At the ML-r2SCAN meta-GGA level, a (10-17)-oriented Sc2Al3Si surface in R-3m shows a surface energy γ of 1.41 J/m2.